Predictions of a model fitted to DFT (not simulated directly):

At the ML-r2SCAN meta-GGA level, GaSn₂₀Ge₄Au₃ (No. 46) shows an estimated bandgap of 0.00 eV.
According to ML-r2SCAN meta-GGA, Zr₆RhGa₂ (No. 189) has an estimated bandgap of 0.00 eV.